| crystal | method | remark | work per unit area to separate the interface into two free surfaces [J/m2] |
|---|---|---|---|
| LaAlO3(100) [Pm-3m] covered by Mg2SiO4(101) [Pnma], lattice match 2 | ML-r2SCAN+rVV10 | this method failed a lab check | 2.52 |
| InGaN2(010) [Pmc2_1] [wurtzite (10-10)] covered by VN(100) [Fm-3m] | ML-r2SCAN+rVV10 | this method failed a lab check | 1.57 |
| SiHf2N4(111) [Pn-3m] covered by TeO3(0001) [R-3c] | ML-r2SCAN+rVV10 | this method failed a lab check | 4.20 |
| R-3m PdCoO2(0001) on Fm-3m RbF(100) | ML-r2SCAN+rVV10 | this method failed a lab check | 0.75 |
| Pbam PbZrO3(001) on P6/mmm YSi2(10-10) | ML-r2SCAN+rVV10 | this method failed a lab check | 1.32 |
| HgF2(111) [Fm-3m] covered by BaMoO4(001) [I4_1/a] | ML-r2SCAN+rVV10 | this method failed a lab check | 0.87 |
| WC(11-20) [P-6m2] covered by TiSe2(0001) [P-3m1] | ML-r2SCAN+rVV10 | this method failed a lab check | 1.39 |
| ZnTe(100) [F-43m] covered by ScAl3(100) [Pm-3m] | ML-r2SCAN+rVV10 | this method failed a lab check | 1.18 |